Machine-learning estimates, not calculations

Task: estimate the ML-HSE06 result for the nearest-neighbour configuration of substitutional C on the O site and a single As atom replacing Hf in m-HfO2 (remark: shallow levels aren't counted).
Answer: transition level above valence band (+1/-1) 2.98 eV

Q: What does surrogate HSE06 give for interstitial Cr next to interstitial F in hexagonal GaN (remark: shallow levels aren't counted)?
A: The +2/+1 level relative to the VBM is 0.8 eV.

Task: estimate the ML-predicted HSE06 result for a complex of a Hf atom occupying a Ca site and a Cl_i interstitial in α-CaF2 (remark: shallow levels aren't counted).
Answer: ε(+2/+1) above the valence band maximum 3.22 eV

Task: estimate the ML-estimated HSE06 result for the W_Hf substitutional defect and a single Li atom replacing Zr side by side in Hf0.5Zr0.5O2 in hafnia's polar orthorhombic form, with Hf and Zr in alternate (001) planes (remark: shallow levels aren't counted).
Answer: ε(-3/-4) − E_V 5.15 eV

Q: What does ML-estimated HSE06 give for the Li_Ga substitutional defect as a nearest neighbour of substitutional B on the Ga site in InGaZnO4 in P2/m (an ordered alloy) (remark: shallow levels aren't counted)?
A: The transition level above valence band (-1/-2) is 1.39 eV.

Task: estimate the surrogate HSE06 result for In substituting for W immediately neighbouring H at an interstitial site in 2H-WS2 in P63/mmc (remark: shallow levels aren't counted).
Answer: 0/-1 ionization level above the VBM 0.04 eV

Q: What does ML-estimated HSE06 give for one Sn atom in place of a host Si atom next to Be at an interstitial site in β-Si3N4 (remark: shallow levels aren't counted)?
A: The ε(+2/0) − E_V is 2.4 eV.

Q: What does estimated HSE06 give for a complex of Bi on the Si sublattice and the Cr interstitial at nearest-neighbour separation in diamond cubic Si (remark: shallow levels aren't counted)?
A: The position of the +2/+1 level above the VBM is 0.53 eV.

Task: estimate the surrogate HSE06 result for a vacancy on the Ga site beside an Al atom occupying a Ga site in zinc-blende GaAs (remark: shallow levels aren't counted).
Answer: -1/-2 ionization level above the VBM 0.45 eV

Task: estimate the surrogate HSE06 result for the Sb_Ga substitutional defect adjacent to Mo occupying one Ga site in monoclinic Ga2O3 (remark: shallow levels aren't counted).
Answer: transition level above valence band (+3/+2) 2.5 eV

Q: What does ML-estimated HSE06 give for a Ba_Hf substitution next to a Cd_Hf substitution in HfSiO4 in I41/amd (remark: shallow levels aren't counted)?
A: The -3/-4 ionization level above the VBM is 2.61 eV.

Task: estimate the surrogate HSE06 result for the first-neighbour pair formed by Fe at a site normally held by Al and the Ge_Al substitutional defect in alpha-Al2O3 in R-3c (remark: shallow levels aren't counted).
Answer: -2/-3 level relative to the VBM 7.68 eV

Task: estimate the ML-estimated HSE06 result for P on N's site next to Te on N's site in wurtzite AlN (remark: shallow levels aren't counted).
Answer: transition level above valence band (0/-1) 5.46 eV

Task: estimate the surrogate HSE06 result for substitutional magnesium on the scandium sublattice beside a Ge_Sc substitution in cubic Sc2O3 in Ia-3 (remark: shallow levels aren't counted).
Answer: E(+1/0) − E_VBM 0.64 eV

Q: What does estimated HSE06 give for the O_Si substitutional defect with substitutional Mo on the Si site as its nearest neighbour in 4H-SiC (remark: shallow levels aren't counted)?
A: The transition level for 0/-1 relative to the VBM is 2.52 eV.

Task: estimate the surrogate HSE06 hybrid DFT result for a pair made of the Cr interstitial and the vanadium interstitial in cubic diamond (C) (remark: shallow levels aren't counted).
Answer: (3+/2+) thermodynamic transition level above the valence band edge 0.72 eV